Estimates, from a fitted model

# ML-estimated fundamental band gap [eV]; ML-estimated characteristic Debye temperature [K]; ML-estimated bulk modulus B [GPa]; ML-estimated highest phonon frequency ω_max [cm⁻¹]; ML-estimated volume per atom [Å³]
Sr0.15Mn0.85SiN2, 3.28 648 165 1000 11.40
Br4 Cu1 H8 N2, 2.21 205 16.1 2891 14.05
Na2 Ni2 O12 S3, 4.44 492 60 1227 11.44
Li0.05Ag0.95SO4 [P2_1/c], 0.99 273 35.3 1181 13.42
Ge2 S4 Sb2 Se1 [R-3m], 1.30 238 38.9 320 23.5
KAg2PTe0.04S3.96, 2.86 217 41.0 537 22.7
Sn0.57Ti0.43S3, 1.26 270 33.5 501 21.0
TlInTe3, 0.77 137 21.8 183 33.8